Estimated by a model fitted to DFT

{"compound": "film of ThRh₃ (110) on AlF₃ (101̄4)", "method": "ML-r2SCAN+rVV10", "remark": "this method failed a lab check: work of separation", "W_sep [J m-2]": 1.16}